Surrogate-model predictions

Task: estimate the ML-r2SCAN+rVV10 result for a film of Fm3̄m Co(100) on I4₁/amd LuPO₄(110) (remark: this method failed a lab check: work of separation).
Answer: ideal work of separation 0.8 J m⁻²

Task: estimate the ML-r2SCAN+rVV10 result for a film of Fd3̄m SrPd₂(100) on P4̄m2 Si₃Ge(210) [diamond structure (310)] (remark: this method failed a lab check: work of separation).
Answer: ideal work of separation 2.8 J m⁻²